Estimates, from a fitted model

For each compound: ML-estimated band gap [electron volts]; ML-estimated bulk modulus [GPa]; ML-estimated highest zone-center phonon frequency [cm^-1]; ML-estimated Debye temperature Θ_D [K]
Y2NiGeO6 (No. 14) | 3.70 180 720 537
CsNdCdS3 (Cmcm) | 3.12 28 310 197
Li0.2Na0.8As4BrO6 | 3.68 28 830 262
Zn0.97Ca0.03O | 3.28 140 560 415
LiNbTeO6 | 3.40 110 850 496
Mo0.84W0.16S2 | 1.96 54 470 303
Rb0.08Tl1.92Hg3S4 | 2.05 27 340 125
Cu2GeS2.4O0.6 | 1.75 77 610 310
Sn0.9Cd0.1I2 | 2.24 17 140 117
Rb2LiNbTe4 | 1.59 13 360 119
Li4.73Ga0.27TeO6 | 4.65 90 720 570
GdNO4 | 4.75 80 1300 350
AgAuSe4 | 0.67 37 230 181
RbBa2Cl5 | 7.56 24 190 197
Eu0.3Sr0.7HgSnS4 | 2.13 41 360 201
AlSb0.88As0.12 | 1.60 59 350 303
Ba2Sb2Zn2S | 0.68 41 270 217
In1.38Sb0.62S3 | 1.84 32 350 218
LiSb3Ba0.1Pb0.9S6 | 1.56 30 370 208
Ca2Co0.7Ta0.3O4 | 1.72 130 740 471
CrZn2SeO7 (No. 4) | 3.15 66 960 357
BaGeSe3 | 1.96 28 310 183
CaLa2Ti2.97Ge0.03O10 | 3.39 150 840 519
Cr0.4Ga0.6Br3 | 2.34 12 330 147